Estimates, from a fitted model

ML-estimated photoemission threshold [electron volts]
C0.94Si0.06O2 is 9.91
Yb2BaS4 is 4.92
PdSe0.75O1.25 is 5.90
W2Y2S7 is 5.53
Au8K3S6 is 5.07
BaSeAgF is 4.82
I9K3Sb2 is 5.93
Pb2CaI6 is 6.74
WPd6La2N12 is 5.28
HfAs2H16C6I2 is 6.08
GeSnBr3N2F5 is 7.99
CoAsS3 is 6.06
Ba2AsCl (R-3m) is 3.93
BaCoSeF is 3.98
Zn1.1Sn0.9N2 is 5.69
NaMg0.8Sr0.2As is 4.09
Cs0.92Fe0.08K2Sb is 1.91
Zn4GeAs4 is 5.24
K0.82Sb0.18 is 3.33
H6SiCCl3N is 7.74
Ho2Se3 is 5.93
Tl2CuF8 is 9.22
W0.96Mo0.04S2 is 5.65
Cs3P2Cl9 is 6.38